Task: estimate the ML-r2SCAN+rVV10 result for Re (0001)/ML SnS.
Answer: unrelaxed work of separation 2.66 J/m²

Task: estimate the ML-r2SCAN+rVV10 result for rock salt-structured TaC (110) covered by Cd (0001) (remark: this method failed a lab check).
Answer: work of separation 2.26 J/m²

Task: estimate the ML-r2SCAN with hybrid band edges result for a GaN channel with an a-Mg₂Nd₂O₅ dielectric (remark: a learned potential made the glass; this method failed a lab check; 4f levels left out).
Answer: electron barrier 1.28 eV

Task: estimate the ML-r2SCAN meta-GGA result for the (10-2) face of Ga₅KTe₈ (space group P2).
Answer: ionization energy 5.04 eV

Task: estimate the ML-r2SCAN with HSE06 band edges result for Bi vacancy in Bi2Ti3O9 (space group Cc) (remark: further charges may be stable).
Answer: transition level above valence band (+1/0) 0.95 eV

Task: estimate the ML-r2SCAN+rVV10 result for Y2SnTe4 (space group C2/m).
Answer: mean lattice thermal conductivity with one isotope of each element at 300 K by the Boltzmann equation in r2SCAN 1.13 W/(m K)

Task: estimate the ML-r2SCAN+rVV10 result for TiAlFePd (space group P4/mmm).
Answer: predicted band gap 0.00 eV

Q: What does ML-r2SCAN meta-GGA give for NbRa₅N₅ (space group Pbcm)?
A: The hole mass is 2.90 m_e.

Q: What does ML-HSE06 hybrid DFT give for C₂HN₃PbS (space group Pbca)?
A: The electronic permittivity is 4.53.

Task: estimate the ML-r2SCAN with HSE06 band edges result for the point defect F_O in V₂Mg₂O₇ (space group P2₁/c) (at the chemical potential limit most favorable to the defect) (remark: further charges may be stable).
Answer: formation energy with Fermi level in mid gap 0.40 eV

Q: What does ML-r2SCAN meta-GGA give for the (0001) surface of In6WN7 (space group P-6)?
A: The surface energy is 0.87 J/m2.

Q: What does ML-r2SCAN+rVV10 with HSE06 band edges give for rock salt-structured LiF (110) covered by Ta (110)?
A: The electron barrier is 4.87 eV.